Approximate values: calculated results with some random noise added.

The value we adopt for the approximate r²SCAN+rVV10 with HSE06 band edges conduction band step from RuSb2 to GaN of F-43m GaN(110) on Pnnm RuSb2(110) is 1.32 eV.
Note that the approximate r²SCAN+rVV10 with HSE06 band edges conduction band step from MoSe2 to ZrSiO4 for zircon-type ZrSiO4(100) on hexagonal MoSe2(0001) is 1.7 eV.
For tetragonal ZnGeP2(110) on orthorhombic perovskite YScO3(100), the conduction band step from YScO3 to ZnGeP2 expected from approximate r²SCAN+rVV10 with HSE06 band edges is about -1.26 eV.
Question: For I4/mmm Ca2ZnN2(110) on Pmc21 AlGaN2(010) [wurtzite (10-10)], what is the conduction band step from AlGaN2 to Ca2ZnN2 in approximate r²SCAN+rVV10 with HSE06 band edges? Answer: about -2.30 eV.
Our approximate r²SCAN+rVV10 with HSE06 band edges estimate of the conduction band step from BaSrTi2O6 to SnO for P4/nmm SnO(001) on I4mm BaSrTi2O6(110) [perovskite (100)] is -0.54 eV.
Note on hexagonal CdSe(10-10) on rhombohedral LaCuO2(01-12): conduction band step from LaCuO2 to CdSe with approximate r²SCAN+rVV10 with HSE06 band edges is -2.56 eV.
For P4/nmm LaOF(100) on F-43m ZnTe(100), the conduction band step from ZnTe to LaOF at the approximate r²SCAN+rVV10 with HSE06 band edges level of theory is about 1.95 eV.
In this work, the conduction band step from Na2Te to TiS2 for trigonal TiS2(0001) on antifluorite Na2Te(111) at the approximate r²SCAN+rVV10 with HSE06 band edges level is about -1.91 eV.
